In place of calculations or measurements, all entries below give a machine-learned model's estimate of what the named method would yield. Some random noise has been added.

For the interstitial-to-cluster binding energy for a single N interstitial held at a vacant site bordered by one C in substitutional positions in silicon (remark: all defects neutral), the ML-estimated HSE06 value is 4.4 eV.
For Cu at an interstitial site bound to a cluster of one Si substituted next to a vacancy in Ge, ML-estimated HSE06 gives the attachment energy (one extra neutral interstitial joining a neutral cluster, positive if bound) as about 3.6 eV.
The value we adopt for the ML-estimated HSE06 pairing energy (isolated neutral defects minus neutral pair, positive if bound) of the V_O defect paired with substitutional C on the O site at nearest-neighbour distance in rhombohedral LaAlO3 is 3.75 eV.
As for a substitutional As atom at the interface of YC2 on Ge(111) (remark: an idealized interface), the dopant segregation energy (best interface site relative to the semiconductor interior, negative if the interface is preferred) with ML-estimated r2SCAN comes out at about -1.83 eV.
Note on an overlayer of Ru(0001) on MoO2(-101) (tugarinovite structure) with 3.7e14 Cl atoms per square centimetre at the buried interface (remark: this method has passed no lab check, and failed one on pairs that react): work of separation (relaxed, with the impurity staying on whichever surface gives the lower energy) with ML-estimated r2SCAN+rVV10 is 0.8 J/m².
According to ML-estimated r2SCAN, the energy of segregation (dopant at the optimal interface site minus dopant in the semiconductor) for one Bi atom in place of a host Si atom where amorphous Al2O3 meets Si3Ge(001) (remark: an idealized interface; a learned potential made the glass) equals -1.71 eV.
Using ML-estimated r2SCAN, we find that the relaxed film-substrate work of separation for a layer of Pt(111) on a substrate of CuAl2-type Ni2B(101) with 6.3 atoms of F per square nanometre sandwiched between them (remark: not checked against measurements) is 0.7 J/m2.
The interfacial work of separation (both surfaces relaxed, impurity retained by the one that binds it more strongly) obtained with ML-estimated r2SCAN for V-ended V3Si(001) (A15 structure) covered first with H at 13.8 atoms per nm² and then with W(110) (remark: not checked against measurements) is 2.7 J/m².
